Surrogate-model predictions

formula & symmetry & system & method & remark & result \\
\hline
silicon & - & As_Si-Li_i pair & estimated HSE06 & shallow levels aren't counted & ε(+2/0) referenced to the valence band edge 0.89 eV \\
wurtzite AlN & P63mc & one Cl atom in an interstitial position in the first coordination shell of Ga on the Al sublattice & ML-HSE06 & shallow levels aren't counted & transition level above valence band (+1/0) 3.14 eV \\
low quartz (SiO2) & - & S_O substitution beside P replacing a Si atom & estimated HSE06 & shallow levels aren't counted & ε(+2/+1) − E_V 0.02 eV \\
α-Al2O3 & - & C on O's site next to Li on Al's site & surrogate HSE06 & shallow levels aren't counted & energy of the +1/0 transition above the valence band top 3.27 eV \\
monoclinic HfO2 & - & Na_Hf-Nb_Hf complex & surrogate HSE06 & shallow levels aren't counted & (-3/-4) level measured from the valence band maximum 5.31 eV \\
monoclinic Ga2O3 & - & nearest-neighbor pair of a Ni atom at an interstitial site and a F interstitial & ML-predicted HSE06 & shallow levels aren't counted & thermodynamic charge transition level (0/-1) from the valence band 3.63 eV \\
beta-SiC & - & N_C-Cr_i complex & surrogate HSE06 & shallow levels aren't counted & energy of the +3/+2 transition above the valence band top 0.33 eV \\
In0.5Ga0.5As, with In and Ga in alternate (001) planes (the real alloy is mostly random) & - & Al on Ga's site next to a vacancy of In & estimated HSE06 & shallow levels aren't counted & ε(-1/-2) − E_V 0.46 eV \\
Hf0.5Zr0.5O2 in hafnia's polar orthorhombic form, with Hf and Zr in alternate (001) planes & - & nearest-neighbour configuration of Si substituting for Zr and one In atom in place of a host Hf atom & ML-HSE06 & shallow levels aren't counted & (+2/+1) level measured from the valence band maximum 0.45 eV \\
ZB GaAs & - & substitutional Ba on the Ga sublattice next to an extra, interstitial H atom & ML-estimated HSE06 & shallow levels aren't counted & ε(+1/0) above the valence band maximum 0.05 eV \\
zinc-blende BN & - & one Si atom in place of a host B atom and the Li-on-B substitution on neighbouring sites & surrogate HSE06 & shallow levels aren't counted & +1/0 thermodynamic level (from VBM) 0.49 eV \\
rutile SnO2 & - & Cu_Sn substitution paired with a vacancy on the O site & ML-estimated HSE06 & shallow levels aren't counted & energy of the 0/-1 transition above the valence band top 1.45 eV \\
α-quartz GeO2 & P3121 & complex of C substituting for O and a single Al atom replacing Ge at nearest-neighbour separation & ML-HSE06 & shallow levels aren't counted & E(+2/+1) − E_VBM 1.91 eV \\
monoclinic ZrO2 & P21/c & single In atom replacing Zr paired with N at a site normally held by O at nearest-neighbour distance & ML-predicted HSE06 & shallow levels aren't counted & +1/-2 level relative to the VBM 2.14 eV \\
hafnon (HfSiO4) & - & Ag substituting for Hf as a nearest neighbour of a single Sr atom replacing Hf & ML-HSE06 & shallow levels aren't counted & -3/-4 level relative to the VBM 2.42 eV \\
cubic diamond (C) & - & complex of the F-on-C substitution and the S-on-C substitution at nearest-neighbour separation & ML-predicted HSE06 & shallow levels aren't counted & position of the +3/+2 level above the VBM 0.03 eV \\
β-Si3N4 & - & As_N-Ga_Si complex & surrogate HSE06 & shallow levels aren't counted & transition level for +1/0 relative to the VBM 1.4 eV \\
crystalline InGaZnO4, with Ga and Zn ordered in rows & - & tungsten replacing an indium atom beside substitutional magnesium on the indium sublattice & surrogate HSE06 & shallow levels aren't counted & +2/+1 thermodynamic level (from VBM) 2.4 eV \\
molybdenite (MoS2) & P63/mmc & Si replacing a Mo atom next to a Si_Mo substitution & surrogate HSE06 & shallow levels aren't counted & thermodynamic 0/-1 level above the valence band 0.2 eV \\
rhombohedral LaAlO3 & - & B on the La sublattice immediately neighbouring Ti occupying one La site & surrogate HSE06 & shallow levels aren't counted & energy of the 0/-1 transition above the valence band top 4.13 eV \\
α-GaN & - & Ag_Ga-As_N complex & ML-predicted HSE06 & shallow levels aren't counted & ε(0/-1) referenced to the valence band edge 1.39 eV \\
bixbyite Y2O3 & - & Be_Y-Mn_i complex & ML-predicted HSE06 & shallow levels aren't counted & location of ε(+3/+2) above the valence band edge 1.01 eV \\